Surrogate-model predictions

Q: What does ML-estimated HSE06 give for the P_O-V_O complex in MgO?
A: The binding energy (positive if they attract) (P_O(+1) + v_O(+2) → P_O–v_O(+3)) is 0.09 eV.

Task: estimate the estimated HSE06 result for In on Hf's site next to interstitial H in HfZrO4 (Pc) (an ordered alloy) (remark: shallow levels aren't counted).
Answer: transition level above valence band (+1/0) 0.45 eV

Task: estimate the surrogate r2SCAN result for interstitial phosphorus diffusion in MoS2 (P63/mmc) (bulk 2H, q = -1).
Answer: migration barrier 0.96 eV

Task: estimate the ML-estimated HSE06 result for C on B's site next to interstitial Ni in h-BN (P63/mmc) (remark: shallow levels aren't counted).
Answer: transition level above valence band (0/-1) 4.08 eV

Task: estimate the ML-predicted HSE06 result for C on O's site next to Ta on Sn's site in rutile SnO2 (P42/mnm) (remark: shallow levels aren't counted).
Answer: transition level above valence band (+3/0) 2.14 eV

Q: What does estimated HSE06 give for C on Si's site next to Se on Si's site in 4H-SiC (P63mc)?
A: The binding energy (positive if they attract) (C_Si(0) + Se_Si(+2) → C_Si–Se_Si(+2)) is 0.15 eV.

Task: estimate the estimated HSE06 result for the La_Ge-Ge_i complex in α-quartz GeO2.
Answer: binding energy (positive if they attract) (La_Ge(-1) + Ge_i(0) → La_Ge–Ge_i(-1)) 0.84 eV

Q: What does ML-estimated HSE06 give for the As_Ga-Ti_In complex in CuAu-I ordered In0.5Ga0.5As (alloy with ordered site occupancy)?
A: The binding energy (positive if they attract) (As_Ga(+2) + Ti_In(+1) → As_Ga–Ti_In(+3)) is -0.48 eV.

Q: What does ML-HSE06 give for Sc on Al's site next to interstitial vanadium (V, which isn't a vacancy) in α-Al2O3 (R-3c)?
A: The binding energy (positive if they attract) (between neutral defects) is 0.82 eV.

Task: estimate the surrogate HSE06 result for the Cu_Zn-Sc_Zn complex in ZnO.
Answer: binding energy (positive if they attract) (Fermi level at mid-gap) 0.1 eV

Q: What does ML-HSE06 give for the Be_In-F_O complex in InGaZnO4 (P2/m) (alloy with ordered site occupancy) (remark: shallow levels aren't counted)?
A: The transition level above valence band (+2/+1) is 0.07 eV.

Q: What does ML-predicted HSE06 give for the Cu_i-N_i complex in A-La2O3?
A: The binding energy (positive if they attract) (Cu_i(+1) + N_i(-1) → Cu_i–N_i(0)) is 0.59 eV.